In place of calculations or measurements, all entries below give a machine-learned model's estimate of what the named method would yield. Some random noise has been added.

Question: For polar orthorhombic hafnia-type ZrO2(100) covered first with 1.2e15 N atoms per square centimetre and then with Ni(001) (remark: this method failed a lab check: a work of adhesion's change between two substrates), what is the film-substrate work of separation (including relaxation, with the impurity remaining on the surface where it is more stable) in surrogate r2SCAN+rVV10? Answer: 0.6 J/m2.
Next is the Bi-on-O substitution and the S interstitial side by side in SnO2, where surrogate HSE06 puts the defect binding energy (pair and separate parts all uncharged, positive means bound) at about 2.5 eV.
The surrogate r2SCAN+rVV10 interfacial work of separation for rock salt-type ScN(001) covered first with O at an areal density of 12.9 nm^-2 and then with Ti(0001) (remark: this method failed its lab check) is 1.9 J/m2.
In this work, the film-substrate work of separation (including relaxation, with the impurity remaining on the surface where it is more stable) for the Zn(0001)/MoSi2(110) (molybdenum disilicide structure) junction incorporating 5.7e14 atoms/cm² of C (remark: not checked against measurements) at the surrogate r2SCAN level is 1.34 J/m².
For reference, the surrogate r2SCAN bulk-to-interface segregation energy for Cr at an interstitial site sitting between the amorphous Zr0.9Y0.1O1.95 film and the Si(001) surface (remark: an idealized interface; a learned potential made the glass) is 0.2 eV.
With surrogate HSE06, the neutral-pair binding energy (positive when the pair is more stable than its separate neutral parts) for vanadium substituting for Ge with an interstitial Zr atom as its nearest neighbour in germanium is 1.8 eV.
[surrogate HSE06] The binding energy (separated minus paired, all defects neutral) for a single Ca atom replacing Ga with S occupying one As site as its nearest neighbour in GaAs is 2.45 eV.
We consider an interface holding 9.9 atoms/nm² of H between Pd(001) and baddeleyite-type HfO2(-111) (remark: this method failed a lab check: a work of adhesion's change between two substrates), for which the surrogate r2SCAN+rVV10 relaxed separation energy per unit area is about 0.97 J/m2.
The surrogate HSE06 prediction for the defect-pair binding energy of the first-neighbour pair formed by the Co interstitial and one H atom in place of a host O atom in zircon, ZrSiO4 (remark: all defects neutral) is 3.2 eV.
We report the surrogate HSE06 pair binding energy (neutral charge states, negative if unbound) for a single Mn atom replacing N next to the Cl_O substitutional defect in orthorhombic Si2N2O as 4.65 eV.
System: one N atom in place of a host Ge atom placed at the Pt3Si-on-Ge(001) interface (remark: an idealized interface); functional: surrogate r2SCAN; segregation energy (best interface site versus semiconductor bulk, negative values favour pile-up): -1.1 eV.
Surrogate HSE06 predicts the pair dissociation energy (energy needed to split the neutral pair into isolated neutral defects) for a single Se atom replacing Si immediately neighbouring Al substituting for Ge in SiGe, ordered as zinc blende (the real alloy is random) to be 2.0 eV.
The short answer is that the surrogate HSE06 binding energy (neutral pair relative to its separate neutral parts, positive if bound) for the Sb_F substitutional defect in the first coordination shell of Nb substituting for Ca in fluorite CaF2 is 4.9 eV.
Here the segregation energy for WGe2 on Si(111) with substitutional C on the Si site at the interface (remark: an idealized interface) is given by surrogate r2SCAN as about -0.2 eV.
In the case of the interface between Na(110) and BaO(001) (rock salt structure) containing a sheet density of 6.6e14 H atoms per cm² (remark: not checked against measurements), the separation energy per unit area (after relaxation, impurity kept on the side that minimizes the energy) from surrogate r2SCAN is about 0.8 J/m².
